Properties predicted by machine learning for materials that may not exist (not simulated directly)

With ML-r2SCAN, we obtain for Ca2ZnAgPd6 (Ccce) a lowest Drude plasma frequency of 3.55 eV.
Calculations on Sr3LaBi2Mo2O12 (P-4) with ML-r2SCAN yield an energy gain of the FM state over the most stable alternative spin configuration of -4 meV per magnetic atom.
With ML-r2SCAN, we obtain for CuAlCl4 (P-42c) a highest phonon frequency ω_max of 525 cm^-1.
Calculations on Zr4Sc3Zn12In4GaN8 (P3m1, trigonal) with ML-r2SCAN yield an elastic constant C33 of 189 GPa.
Calculations on Ho(OH)2Br (P21/m) with ML-r2SCAN+rVV10 and r2SCAN yield a valence-band Fröhlich constant of 3.9.
With ML-r2SCAN+rVV10, we obtain for glassy tin indium silicon oxide (Sn0.46In0.37Si0.17O1.815) (remark: a learned potential made the glass) an average coordination number of the cations of 5.47.
With ML-r2SCAN+rVV10 shifted to the HSE06 gap, we obtain for Sb3O3(BO3) (P21, monoclinic) an absorption coefficient at 589 nm from direct transitions of 0.0 per μm.
With ML-r2SCAN+U, we obtain for In3MoO7 (Pmn21, orthorhombic) an electron effective mass along the c axis of 1.01 mₑ.